Estimated by a model fitted to DFT

beta-Ga2O3 (C2/m), complex of the O vacancy and a F_i interstitial by ML-HSE06 => binding energy (Fermi level at the conduction band's bottom) 0.73 eV
hafnon, HfSiO4, 1NN complex of Ag occupying one Hf site with the H_i defect by ML-predicted HSE06 => binding energy (attraction positive) for Ag_Hf(-3) + H_i(+1) → Ag_Hf–H_i(-2) 2.06 eV